Estimates for ideal, clean interfaces

Cmcm YSi(111)/P3_121 Te(10-10) stack | estimated r2SCAN+rVV10 (remark: this method failed a lab check: work of separation) | work of separation (WoS) 1.4 J m-2
I-42d CdSnAs2(110) on I-42d CuGaTe2(110) | estimated r2SCAN+rVV10 | work of separation (WoS) 1.1 J m-2